Calculated results with some random noise added

formula & symmetry & system & functional & remark & result \\
\hline
diamond-cubic Ge & Fd-3m & As on Ge's site next to C on Ge's site & approximate HSE06 & - & transition level below conduction band (+1/0) 0.58 eV \\
4H-SiC & - & Mg$_\text{Si}$-C$_\text{i}$ associate & approximate HSE06 & Mg_Si–C_i(+2) can rearrange into a lower defect; Mg_Si–C_i can rearrange into a lower defect & transition level below conduction band (+2/+1) 2.3 eV \\